Machine-learning estimates, not calculations

- cubic SrPd2(100) on top of cubic GaP(110): ML-predicted r2SCAN+rVV10 (remark: this method failed a lab check: work of separation) ideal work of separation (W_sep) 1.8 J/m^2
- I4/mcm Co2B(101) on Pm-3n W(100): ML-predicted r2SCAN+rVV10 ideal work of separation (W_sep) 5.4 J/m^2
- Fm-3m K2SnCl6(100) on P-421m BaS3(100): ML-predicted r2SCAN+rVV10 ideal work of separation (W_sep) 0.4 J/m^2
- zircon-type CaCrO4(110) on top of orthorhombic Ag2SeO4(001): ML-predicted r2SCAN+rVV10 ideal work of separation (W_sep) 0.9 J/m^2
- R-3m PdCoO2(0001) on Pm-3m TlCl(100): ML-predicted r2SCAN+rVV10 (remark: this method failed a lab check: work of separation) ideal work of separation (W_sep) 1.1 J/m^2
- hexagonal Ti(10-11) on top of hexagonal MnTe(10-10): ML-predicted r2SCAN+rVV10 (remark: this method failed a lab check: work of separation) ideal work of separation (W_sep) 2.3 J/m^2
- monoclinic Nb2Se(001) on top of C40 TaGe2(10-10): ML-predicted r2SCAN+rVV10 ideal work of separation (W_sep) 2 J/m^2
- orthorhombic LaAsTe(001) on top of cubic Li2S(110): ML-predicted r2SCAN+rVV10 ideal work of separation (W_sep) 0.6 J/m^2
- L12 NbIr3(110) on top of trigonal BaMg2P2(0001): ML-predicted r2SCAN+rVV10 (remark: this method failed a lab check: work of separation) ideal work of separation (W_sep) 3.3 J/m^2
- rhombohedral SrCN2(11-20) on top of orthorhombic BeSiN2(010): ML-predicted r2SCAN+rVV10 ideal work of separation (W_sep) 1.4 J/m^2
- Hf(0001)/ReB2(10−10) (rhenium diboride structure) stack: ML-predicted r2SCAN+rVV10 (remark: this method has passed no lab check, and failed one on pairs that react) separation work 5.5 J/m^2
- Pm-3m HoRh(111) on P42/mnm MoO2(101): ML-predicted r2SCAN+rVV10 ideal work of separation (W_sep) 3 J/m^2